Estimates, from a fitted model

Columns: ML-estimated Debye temperature [K]; ML-estimated enthalpy of formation [eV/atom]; ML-estimated volume per atom [Å³/atom]; ML-estimated highest optical mode frequency [cm⁻¹]
GeP4 is 352 -0.05 19.30 470
PrNdPd is 159 -0.61 27.2 144
Ir0.9Sb0.504P0.336Te is 295 -0.50 21.0 325
ZrTaNbVAu (space group Im-3m) is 257 -0.24 17.76 273
YHf2Ga4 is 311 -0.61 19.06 243
NdSi3Ni is 438 -0.69 16.85 395
CrSI is 219 -0.75 25.0 372
KLu3ICl9 is 157 -2.4 30.6 301
CeMg6 is 323 -0.08 25.5 294
VIrO3 is 430 -1.6 10.31 690
CaCu2As2 is 281 -0.58 17.78 221
Fe2KTe2 is 171 -0.47 25.5 250
Ga2Ni is 341 -0.34 14.82 225
LuTa6Sn6 is 307 -0.25 20.7 256
PdOs4P12 is 497 -0.56 15.04 525
europium digermanide is 237 -0.62 23.3 219